# A fitted model's guesses (not calculations)

ML-r2SCAN+rVV10 predicts that amorphous K27.8Ge11.7Al9.3O51.2 (remark: a learned potential made the glass) has a Young's modulus of 38.3 GPa.
ML-r2SCAN meta-GGA predicts that Mo5Si2 in I4/mmm has a plasma frequency of 4.33 eV.
ML-HSE06 + spin-orbit coupling gives the In0.25Ga0.75As0.25P0.75/Cd0.875Mg0.125S0.8125Te0.1875 heterojunction on a (001) In0.25Ga0.75As substrate (remark: this method failed a lab check) a hole barrier from the first layer into the second of 0.60 eV.
ML-r2SCAN meta-GGA gives a (10-1)-oriented surface of zirconium copper gold oxide ZrCu2AuO4 in C2/m, No. 12 an ionization energy of 5.21 eV.
ML-r2SCAN meta-GGA predicts that LuTi2(PO4)3 in C2/m, No. 12 (300 K) has an isotopically pure lattice thermal conductivity of 3.5 W/(m K).
ML-r2SCAN+rVV10 predicts that the strontium tin phosphide Sr8SnP5 in I-4, No. 82 has a plasma frequency of 1.22 eV.
ML-r2SCAN with HSE06 band edges gives S vacancy in Al2MoS6 in P42/mnm (in the growth that favours it most) (remark: further charges may be stable) a formation energy with Fermi level in mid gap of 0.38 eV.
ML-r2SCAN meta-GGA predicts that Mg2PN3(33-1) surface in Cc, No. 9 has a surface energy of 1.87 J/m2.
ML-r2SCAN meta-GGA predicts that a (20-1)-oriented surface of BaSr3Cu2 intermetallic in C2/m, No. 12 has a surface energy of 0.32 J/m2.
ML-r2SCAN+rVV10 gives Mg2SnGeP4 in P1, No. 1 a shear modulus of 31.2 GPa.
ML-DD-RSH-CAM predicts that N on Se's site in Sr2SiSe4 in P21/c (remark: further charges may be stable) has a transition level above valence band (0/-1) of 1.12 eV.
ML-r2SCAN meta-GGA predicts that Ca3As2RuS9 in P-1, No. 2 has a hole mass of 5.2 m_e.